Machine-learning estimates, not calculations

The (Be_C + N_i) complex in 4H-SiC was studied in ML-estimated HSE06, where its pair binding energy (neutral pair from neutral constituents, positive if bound) equals 3.08 eV.
Within ML-HSE06, the (Cl_Te + N_i) complex in CdTe is found to have a pair binding energy (Cl_Te[1+] + N_i[1+] ⇌ (Cl_Te-N_i)[2+], positive if bound) of 0.19 eV.
The (Ba_Si + Cl_O) complex in sinoite (Si2N2O) was studied in surrogate HSE06, where its pair binding energy (neutral pair from neutral constituents, positive if bound) equals 5.21 eV.
Within estimated HSE06, Ca on B's site next to interstitial F in h-BN (P63/mmc) is found to have a pair binding energy (Ca_B[0] + F_i[1−] ⇌ (Ca_B-F_i)[1−], positive if bound) of 1.97 eV.